Crystal & Functional & Remark & Formation energy [eV/atom] \\
\hline
non-crystalline 41.9TiO$_2$-41.9CaO-12.8Ta$_2$O$_5$-3.5Lu$_2$O$_3$ (mol%) & ML-r2SCAN+rVV10 & a learned potential made the glass & -3.33 \\
non-crystalline 39.5TiO$_2$-19.7Y$_2$O$_3$-28.9ZrO$_2$-11.8Al$_2$O$_3$ (mol%) & ML-r2SCAN+rVV10 & a learned potential made the glass & -3.57 \\
non-crystalline 91.3SiO$_2$-8.7Bi$_2$O$_3$ (mol%) & ML-r2SCAN+rVV10 & a learned potential made the glass & -2.76 \\
amorphous Sn94H6 at 2.249 g/cm³ & ML-r2SCAN+rVV10 & a learned potential made the glass & 0.21 \\
amorphous Ta94Mg6 oxide & ML-r2SCAN+rVV10 & a learned potential made the glass & -3.03 \\
non-crystalline 75Ga$_2$O$_3$·25Al$_2$O$_3$ & ML-r2SCAN+rVV10 & a learned potential made the glass & -2.30 \\
non-crystalline Ti$_{13}$Ge$_8$Sb$_6$Te$_{73}$ & ML-r2SCAN+rVV10 & a learned potential made the glass & -0.11 \\
non-crystalline H$_{27}$B$_{26}$N$_{35}$Ta$_{12}$ (1.964 g/cm3) & ML-r2SCAN+rVV10 & a learned potential made the glass & -0.79 \\
non-crystalline 42Y$_2$O$_3$-30Al$_2$O$_3$-28Ta$_2$O$_5$ (mol%) & ML-r2SCAN+rVV10 & a learned potential made the glass & -3.46 \\
amorphous Zn35Si31P19Al15 oxide & ML-r2SCAN+rVV10 & a learned potential made the glass & -2.53 \\
amorphous Co50P42B8 & ML-r2SCAN & a learned potential made the glass & -0.24 \\
a-Ni$_{89}$P$_{11}$ & ML-r2SCAN & a learned potential made the glass & -0.05 \\
a-Fe$_{72}$B$_{12}$Al$_{10}$C$_6$ & ML-r2SCAN & a learned potential made the glass & 0.05 \\
non-crystalline Mo$_{78}$N$_{22}$ & ML-r2SCAN & a learned potential made the glass & 0.04 \\
amorphous Zr34Ta28Bi21Al17 oxide & ML-r2SCAN+rVV10 & a learned potential made the glass & -2.98 \\
non-crystalline 52.7Nb$_2$O$_5$-47.3SiO$_2$ (mol%) & ML-r2SCAN+rVV10 & a learned potential made the glass & -2.87 \\